Machine-learning estimates, not calculations

1. m-HfO2, interstitial N next to interstitial Ni: estimated HSE06 reaction energy gain for N_i(-3) + Ni_i(0) → N_i–Ni_i(-3) 0.75 eV
2. InGaZnO4 in P2/m, single Nb atom replacing Ga and the Li_Zn substitutional defect on neighbouring sites, an ordered alloy: ML-HSE06 binding energy (positive if they attract) (Li_Zn(-1) + Nb_Ga(+2) → Li_Zn–Nb_Ga(+1)) 0.88 eV
3. GaAs in F-43m, Ba on Ga moving with a neighbouring V_Ga with charge -4, zinc-blende: estimated r2SCAN energy barrier for diffusion (excluding formation) 2.46 eV
4. wurtzite GaN, interstitially diffusing Sr, q = +2: estimated r2SCAN migration energy 1.21 eV
5. 4H-SiC, bromine on the silicon site paired with a vacancy on the silicon site: ML-HSE06 E_B (neutral) 2.93 eV
6. beta-Ga2O3 in C2/m, complex of N substituting for O and Sn substituting for Ga: ML-HSE06 binding energy for N_O(+1) + Sn_Ga(+1) → N_O–Sn_Ga(+2) -0.52 eV
7. diamond (C), nearest-neighbour configuration of the B_C substitutional defect and one Cl atom in an interstitial position: ML-predicted HSE06 neutral complex dissociation energy 4.89 eV
8. low quartz (SiO2), 1NN complex of Ag on the Si sublattice with the Hf_Si substitutional defect: ML-HSE06 complex binding energy, Ag_Si(-2) + Hf_Si(0) → Ag_Si–Hf_Si(-2) 0.42 eV
9. Hf0.5Zr0.5O2 in hafnia's polar orthorhombic form, with Hf and Zr in alternate (001) planes, single Ti atom replacing Zr paired with the C_Hf substitutional defect at nearest-neighbour distance: ML-estimated HSE06 binding energy (positive if they attract) (C_Hf(+3) + Ti_Zr(0) → C_Hf–Ti_Zr(+3)) 0.62 eV
10. wurtzite BeO in P63mc, V_O defect with a single Si atom replacing O as its nearest neighbour: surrogate HSE06 binding energy (positive if they attract) (Si_O(-2) + v_O(-2) → Si_O–v_O(-4)) 0.21 eV
11. fluorite CaF2, mobile interstitial S carrying total charge +2: ML-estimated r2SCAN hopping barrier for long-range diffusion 1.43 eV
12. bulk hexagonal BN, complex of one C atom in place of a host N atom and Zr at a site normally held by B at nearest-neighbour separation: ML-estimated HSE06 (remark: shallow levels aren't counted) transition level above valence band (+1/0) 0.8 eV